Surrogate-model predictions

Within surrogate r2SCAN, Y substituting Hf and migrating via a Hf vacancy [-5] in HfO2 (monoclinic) is found to have an activation energy for migration of 2.66 eV.